Predictions of a model fitted to DFT for possibly hypothetical materials (not calculations).

crystal & symmetry & case & functional & remark & result \\
\hline
ZrO2(100) [P42/nmc]/GeSe(100) [Pnma] stack & - & - & ML-r2SCAN+rVV10 with HSE06 band edges & - & barrier height for holes going from ZrO2 to GeSe -3.1 eV \\
Zn0.875Mg0.125Se0.9375Te0.0625/AlAs1−xPx (x = 0.4375) heterostructure grown on AlAs(110) & - & - & ML-HSE06 with spin–orbit coupling & this method failed a lab check & barrier height for electrons going from Zn0.875Mg0.125Se0.9375Te0.0625 to AlAs0.5625P0.4375 0.0 eV \\
amorphous Si74Fe19B7 oxide & - & - & ML-r2SCAN+rVV10 & a learned potential made the glass & Young's modulus (Y) 60 GPa \\
rhombohedral Ti7B10C2 & No. 166 & (0001) surface plane & ML-RPBE & - & ΔE_O (RPBE) -2.1 eV \\
rhombohedral Np3AsN4 & No. 166 & - & ML-r²SCAN & - & E_form -1.3 eV per atom \\
rhombohedral BaSc2O7B2 & No. 155 & (10-10) surface plane, from the bulk band edges & ML-r²SCAN & - & IP 6.7 eV \\
Mo65B30P5 metallic glass & - & - & ML-r²SCAN & a learned potential made the glass & mass density (ρ) 8.7 g/cm³ \\
a-Ta0.6Ba0.4O1.9 on a 4H-SiC substrate & - & - & ML-r2SCAN with hybrid band edges & a learned potential made the glass; this method failed a lab check & conduction-band offset ΔE_c (barrier for electrons) 0.4 eV \\
orthorhombic Y4SiCSb & No. 63 & interchange of one Si atom and one C atom, charge: 0 & ML-r²SCAN & - & energy cost of swapping two nearby atoms 2.4 eV \\
tetragonal ordered Mg0.25Zn1.75PtO4 & No. 119 & - & ML-r²SCAN & without LO-TO splitting & highest Γ-point phonon frequency 673 cm-1 \\
Pnma TcP3(100) on Pnma IrSi(011) & - & - & ML-r2SCAN+rVV10 & this method failed a lab check & W_sep 2.4 J/m² \\
GeTe(100) [Fm-3m]/CaO2(001) [I4/mmm] stack & - & - & ML-r2SCAN+rVV10 with HSE06 band edges & - & barrier height for holes going from GeTe to CaO2 2.1 eV \\